Estimates for ideal, clean interfaces

{"formula": "Cu(111) coating on C40-structured VSi2(0001)", "xc": "estimated r2SCAN+rVV10", "remark": "this method has passed no lab check, and failed one on pairs that react", "work of separation [J/m²]": 3.22}